Estimates, from a fitted model

compound | ML-estimated formation enthalpy [eV/atom]
CaHf₂F₁₀: -4.10
FeVPd6 [P4/mmm]: -0.18
Ge₅Au₆ [#11]: 0.00
NbAl₀.₉₇Cu₁.₀₃: -0.32
Ir₃Pt₅: 0.06
BeO₂ [#72]: -1.84
K₂FeAgI₆: -0.88
AlITe: -0.71
Li₂H₆PdO₆: -1.23
SbGe: -0.02
Si₂GeO₆: -2.77
Hf₂C₃: -0.67
TbH₃: -0.63
Li2Eu3Ta6I3O19: -2.93
Ta₃Te₂Rh₃Au₂O₁₉: -1.65
KCs₂NdCl₆: -2.48
In₂₁Pd₈: -0.41
WFe₃: 0.04
Sn₁₇Hg₁₂: -0.03
LuMn2: -0.15
YPd: -0.86
S3C: 0.14
HfAg: -0.13
Cs₂Ce₃Mn₃As₆O₂₅: -2.26